Within ML-r²SCAN, the (110) Er7Zn3 surface (Im-3m) is found to have a surface energy of 1.17 J/m2.
Within ML-r²SCAN, the (010) Ba2CaO3 surface (Cmce) is found to have a surface energy of 0.44 J/m2.